Every entry in this file is a machine-learned estimate of what the listed functional would return, not a calculated or measured result. Some random noise has been added.

With exchange and correlation described by ML-predicted r2SCAN, the segregation energy (best interface site versus semiconductor bulk, negative values favour pile-up) for interstitial O at the buried interface of Mo-covered Si(111) (remark: an idealized interface) is -0.6 eV.
Based on ML-predicted r2SCAN, the relaxed separation work for the Al3Sc(111)/CrB-type NbB(010) interface after the addition of an amount of C equivalent to 1 ML (remark: not checked against measurements) is estimated at 2.60 J/m2.
The ML-predicted r2SCAN+rVV10 result for the relaxed work of separation of an interface holding H at a coverage of 0.43 ML between Mo(110) and W2C(111) (ζ-Fe2N structure) (remark: this method has passed no lab check, and failed one on pairs that react) is 3.70 J/m2.
The relaxed adhesion energy (work per area to split the interface, minimized over which surface keeps the impurity) for a layer of Ta(110) on a substrate of TiSi2(010) (C54 structure) with an amount of H equivalent to 0.46 ML sandwiched between them (remark: this method has passed no lab check, and failed one on pairs that react), according to ML-predicted r2SCAN+rVV10, is about 3.8 J/m².
The ML-predicted r2SCAN prediction for the segregation energy (minimum dopant energy over interface sites minus its energy within the semiconductor) of the Lu/Si(110) heterointerface hosting a substitutional B atom (remark: an idealized interface) is -0.6 eV.
Turning to one Cd atom in place of a host Sn atom adjacent to interstitial N in SnO2 (P42/mnm) (remark: all defects neutral), the ML-predicted HSE06 binding energy amounts to about 3.1 eV.
The ML-predicted r2SCAN prediction for the interfacial dopant segregation energy of Sn on Si(110) with a single Cl interstitial at the interface (remark: an idealized interface) is -2.9 eV.
Checked the ML-predicted HSE06 complex binding energy (sum of the two neutral formation energies minus that of the neutral pair) for a vacant Sn site next to Mn on the Sn sublattice in rutile SnO2 and got 2.5 eV.
